A fitted model's guesses for possibly hypothetical materials (not first-principles results):

At the ML-r2SCAN+rVV10 level, CuGaI4 (space group #82) (T/K = 300) shows an isotope-pure lattice thermal conductivity (LTC) of 0.90 W m-1 K-1. According to ML-DFT (r2SCAN), NaLuZn6S8 (space group #166) (temperature: 300) has an average lattice thermal conductivity κ_L at room temperature without isotope scattering (Boltzmann transport equation, r2SCAN) of 7.0 W m-1 K-1. According to ML-DFT (r2SCAN), isokite (CaMg(PO4)F) has an average lattice thermal conductivity κ_L at room temperature without isotope scattering (Boltzmann transport equation, r2SCAN) of 2.06 W m-1 K-1. According to ML-r2SCAN+rVV10, CdIn3Sb3Te (space group #2) (temperature: 300) has an average lattice thermal conductivity κ_L at room temperature without isotope scattering (Boltzmann transport equation, r2SCAN) of 4.6 W m-1 K-1. At the ML-r2SCAN+rVV10 level, Cd3Te2S (space group #156) (T/K = 300) shows an isotope-pure lattice thermal conductivity (LTC) of 3.2 W m-1 K-1. According to ML-DFT (r2SCAN), H2CdSnSe4 (space group #174) (T/K = 300) has an isotope-pure lattice thermal conductivity (LTC) of 1.95 W m-1 K-1. At the ML-r2SCAN+rVV10 level, PbF2 (space group P41212) (temperature: 300) shows an average lattice thermal conductivity κ_L at room temperature without isotope scattering (Boltzmann transport equation, r2SCAN) of 1.26 W m-1 K-1. At the ML-DFT (r2SCAN) level, Zn2AsBr (space group #12) shows an average lattice thermal conductivity κ_L at room temperature without isotope scattering (Boltzmann transport equation, r2SCAN) of 0.92 W m-1 K-1.